Rough figures, taken from calculations and perturbed at random

diamond cubic silicon, aluminum on a lattice site adjacent to indium on a lattice site (AlSi–InSi) / approximate DFT-HSE06 / (0/-) level relative to the valence band maximum 0.35 eV
monoclinic HfO2 (P21/c), In on Hf's site next to In on Hf's site / approximate DFT-HSE06 / (0/2-) level relative to the valence band maximum 0.94 eV